Properties predicted by machine learning for materials that may not exist (not simulated directly).

We ran ML-r²SCAN+rVV10 on the Ba11Al2As4Se10(101) surface (I4/m, #87) (from the bulk band edges) and found that its ionisation energy is 3.7 eV. When Y2V3SiNi2Ge4 (Pmc21, #26) is calculated with ML-r²SCAN, the electron-phonon resistivity at 300 K is 130 μΩ-cm. When Cs2KMgBr6 (P1) is calculated with ML-r²SCAN+rVV10, the electron effective mass is 9 m_0. When W2Au3P5 (Pmn21) is calculated with ML-HSE06, the predicted electronic band gap is 0.0 eV. When Ca2CePaP4 (P2/m) is calculated with ML-r²SCAN, the predicted electronic band gap is 0.0 eV. When a BaSnO3/LaScO3 heterostructure (substrate: Ba0.5Sr0.5Hf0.75Ti0.25O3(001)) is calculated with an ML model of a dielectric-dependent hybrid + spin-orbit coupling (remark: this method failed a lab check), the valence band offset Ev(BaSnO3) − Ev(LaScO3) is -0.6 eV. When a CdSe/Cd0.125Mg0.875Se heterostructure (substrate: InP(001)) is calculated with ML-HSE06 + spin-orbit coupling (remark: this method failed a lab check), the valence band offset Ev(CdSe) − Ev(Cd0.125Mg0.875Se) is 0.8 eV. We ran ML-r²SCAN+rVV10 on Ba0.16As0.21Sb0.24S0.39 glass (remark: a learned potential made the glass) and found that its dens. is 4.6 g/cm3. We ran ML-r²SCAN on Ba3La4Ca (Immm, #71) and found that its E_form is 0.1 eV per atom. We ran ML-HSE06 + spin-orbit coupling on Al0.8125Ga0.1875As/In0.25Ga0.75As0.25P0.75 on GaAs(001) (remark: this method failed a lab check) and found that its conduction band offset Ec(In0.25Ga0.75As0.25P0.75) − Ec(Al0.8125Ga0.1875As) is 0.0 eV. When Ba3Sr3As4P2 (P-62m, #189) is calculated with ML-r²SCAN+rVV10, the electron effective mass is 0.3 m_0. We ran ML-r²SCAN+rVV10 on the Ni(111)/NbO(110) interface (remark: this method failed a lab check) and found that its interface separation energy is 3.4 J/m^2. When amorphous Hf90Al8Mg2 oxynitride with 5% N is calculated with ML-r²SCAN+rVV10 (remark: a learned potential made the glass), the dens. is 9.1 g/cm3. We ran ML-r²SCAN with HSE06 band edges on a vanadium substitutional on Ca in Ca11Al14O32 (C2, #5) (remark: further charges may be stable) and found that its transition level ε(+/0) measured from the VBM is 3.6 eV. When Y9Zr3B7 (P1, #1) is calculated with ML-r²SCAN (remark: without LO-TO splitting), the top zone-centre optical mode is 612 1/cm. We ran ML-r²SCAN on SrCa2Au (P4mm, #99) and found that its predicted electronic band gap is 0.0 eV.